At the ML-r2SCAN level, amorphous Nb-doped Ta2O5 (20 cation % Nb) (remark: a learned potential made the glass) shows a dielectric constant κ (static) of 20.3.
According to ML-r2SCAN, Zn2SnS4 (space group P21) has a r2SCAN-calculated ε_inf of 5.62.
According to ML-r2SCAN+D4, a (10-10)-oriented surface of O (space group P3221) has a specific surface energy of 0.49 J/m2.
According to ML-r2SCAN, a crystalline OsTa gate electrode on SiO2 (remark: a learned potential made the glass) has an unrelaxed W_sep of 2.35 J/m2.
At the ML-r2SCAN+rVV10 level, CHKN2 (space group P212121) shows an average electron effective mass of 0.70 m_e.
At the ML-r2SCAN level, a (101)-oriented surface of SrY3Be2Tc2 (space group Immm) shows a work function φ of 2.66 eV.
According to ML-r2SCAN+rVV10, amorphous gallium magnesium oxide (Ga0.76Mg0.24O1.38) (remark: a learned potential made the glass) has a density ρ of 4.76 g cm⁻³.
According to ML-r2SCAN+U, GaTi3O6 (space group Pbam) has a plasma frequency of 1.32 eV.
According to ML-r2SCAN, Sc6F2As3Te (space group Imm2) has a bulk modulus B_0 of 84 GPa.
At the ML-r2SCAN level, a (010)-oriented surface of Sr3In2(PO4)4 (space group P21/c) shows an E_vac − E_VBM of 6.49 eV.
According to ML-RPBE, a (001)-oriented surface of Zr2La2Fe2In5 (space group P2/m) has an E_ads(H) from RPBE of -0.43 eV.
At the ML-r2SCAN level, Ti10Ga6Tc (space group P-31m) shows a predicted band-gap energy of 0.00 eV.
According to ML-r2SCAN+rVV10, 2L-TaSe2Cl2 (remark: this method failed a lab check) has a reversible work of separation per unit interface area of 0.234 J/m2.
At the ML-r2SCAN level, a largely disordered MgCo gate electrode on HfO2, with 4.5 interfacial O atoms per nm² (remark: a learned potential made the glass; this method failed a lab check) shows a metal gate effective work function of 3.65 eV.
At the ML-r2SCAN+rVV10 level, 2L-CrSbO4 (remark: this method failed a lab check) shows a reversible work of separation per unit interface area of 0.443 J/m2.
According to ML-r2SCAN, Ni4AuGa3 (space group P4/mmm) has a plasma frequency of 5.48 eV.
According to ML-r2SCAN+rVV10, MoSb2O6(SO4)2 (space group R-3) has an average electron effective mass of 3.4 m_e.
At the ML-r2SCAN+rVV10 level, a (201)-oriented surface of Mn3Cu2Rh2Au3 (space group Pmma) shows a specific surface energy of 1.85 J/m2.
At the ML-r2SCAN+rVV10 level, 2L-Sc2SeI2 (remark: this method failed a lab check) shows a reversible work of separation per unit interface area of 0.237 J/m2.
According to ML-r2SCAN, Zr3Si on amorphous ZrO2 (remark: a learned potential made the glass) has an unrelaxed W_sep of 3.77 J/m2.
At the ML-r2SCAN level, SnF2 (space group Fm-3m) shows a r2SCAN-calculated ε_inf of 3.48.
At the ML-r2SCAN level, TiRu2 (space group Cmcm) shows a bulk modulus B_0 of 251 GPa.
At the ML-r2SCAN+U+rVV10 and HSE06 level, HfMgV3O6 (space group Cm) shows a high-frequency dielectric constant of 4.63.
At the ML-r2SCAN+rVV10 with HSE06 band edges level, VFeSb (110) on a ScBO3 (10-11) substrate shows a VBM of VFeSb relative to ScBO3 of 3.83 eV.